Machine-learning estimates, not calculations

Task: estimate the ML-predicted r2SCAN+rVV10 result for P63/mmc TiSe(10-10) on Fd-3m Ge(111) (remark: this method failed a lab check: work of separation).
Answer: interfacial work of separation 1.2 J/m^2

Q: What does ML-predicted r2SCAN+rVV10 give for hexagonal MnAs(10-10) deposited on hexagonal LaCu2(0001)?
A: The interfacial work of separation is 2 J/m^2.

Task: estimate the ML-predicted r2SCAN+rVV10 result for R-3m MgAl2Se4(0001) on R-3m CdCl2(0001).
Answer: interfacial work of separation 0.2 J/m^2

Q: What does ML-predicted r2SCAN+rVV10 give for hexagonal WSe2(0001) deposited on trigonal ZrS2(0001)?
A: The interfacial work of separation is 0.3 J/m^2.

Q: What does ML-predicted r2SCAN+rVV10 give for tetragonal WSi2(001) deposited on tetragonal PtS(101) (remark: this method failed a lab check: work of separation)?
A: The interfacial work of separation is 2.2 J/m^2.

Q: What does ML-predicted r2SCAN+rVV10 give for cubic MgAl2O4(100) deposited on tetragonal Cu2CdGeSe4(001)?
A: The interfacial work of separation is 0.9 J/m^2.

Q: What does ML-predicted r2SCAN+rVV10 give for fcc Cu(111) deposited on orthorhombic CaCl2(110) (remark: this method failed a lab check: work of separation)?
A: The interfacial work of separation is 0.4 J/m^2.

Q: What does ML-predicted r2SCAN+rVV10 give for orthorhombic TiGe2(001) deposited on A15 Nb3Au(111)?
A: The interfacial work of separation is 3.5 J/m^2.

Q: What does ML-predicted r2SCAN+rVV10 give for P4/mmm FePd(101) on R-3m PdCoO2(01-15)?
A: The interfacial work of separation is 2.9 J/m^2.

Q: What does ML-predicted r2SCAN+rVV10 give for P-6m2 NbN(10-10) on I4/mmm TaNi2(001)?
A: The interfacial work of separation is 3.1 J/m^2.

Task: estimate the ML-predicted r2SCAN+rVV10 result for cubic MgAu(100) deposited on cubic NbO(100).
Answer: interfacial work of separation 2.7 J/m^2

Task: estimate the ML-predicted r2SCAN+rVV10 result for Fm-3m Au(111) on Pnma CaSnO3(001) (remark: this method failed a lab check: work of separation).
Answer: interfacial work of separation 1 J/m^2

Q: What does ML-predicted r2SCAN+rVV10 give for cubic VH2(111) deposited on rhombohedral Y2C(0001)?
A: The interfacial work of separation is 2.4 J/m^2.

Task: estimate the ML-predicted r2SCAN+rVV10 result for tetragonal LuVO4(110) deposited on chalcopyrite MgGeP2(100).
Answer: interfacial work of separation 0.9 J/m^2

Q: What does ML-predicted r2SCAN+rVV10 give for the interface between Ga(010) and BN(0001) (layered boron nitride type) (remark: this method failed its lab check)?
A: The interfacial work of separation is 0.3 J/m^2.

Q: What does ML-predicted r2SCAN+rVV10 give for tetragonal Bi2OS2(001) deposited on palmierite-type Ba3P2O8(0001)?
A: The interfacial work of separation is 0.4 J/m^2.

Task: estimate the ML-predicted r2SCAN+rVV10 result for the interface between Nb(110) and Zr-terminated orthorhombic perovskite-type SrZrO3(101) (remark: this method failed a lab check: a work of adhesion's change between two substrates).
Answer: interfacial work of separation 1.8 J/m^2

Q: What does ML-predicted r2SCAN+rVV10 give for hexagonal Hf(10-11) deposited on tetragonal BaSrTi2O6(100) [perovskite (110)] (remark: this method failed a lab check: work of separation)?
A: The interfacial work of separation is 2.8 J/m^2.

Q: What does ML-predicted r2SCAN+rVV10 give for orthorhombic ScGe2(021) deposited on tetragonal Co2B(211)?
A: The interfacial work of separation is 3 J/m^2.

Task: estimate the ML-predicted r2SCAN+rVV10 result for tetragonal Fe2B(101) deposited on Ruddlesden-Popper Ba2ZrS4(001) (remark: this method failed a lab check: work of separation).
Answer: interfacial work of separation 0.9 J/m^2

Q: What does ML-predicted r2SCAN+rVV10 give for cubic YP(100) deposited on cubic Rb2Se(111) (remark: this method failed a lab check: work of separation)?
A: The interfacial work of separation is 0.2 J/m^2.

Q: What does ML-predicted r2SCAN+rVV10 give for the interface between RuAl(110) and BaO-terminated cubic perovskite-type BaSnO3(001) (remark: this method failed a lab check: a work of adhesion's change between two substrates)?
A: The interfacial work of separation is 0.7 J/m^2.

Q: What does ML-predicted r2SCAN+rVV10 give for hexagonal LaCu2(0001) deposited on orthorhombic Ni2Ge(101)?
A: The interfacial work of separation is 2.7 J/m^2.

Task: estimate the ML-predicted r2SCAN+rVV10 result for hexagonal Mg(0001) deposited on trigonal SrSb2O6(10-12) (remark: this method failed a lab check: work of separation).
Answer: interfacial work of separation 2.2 J/m^2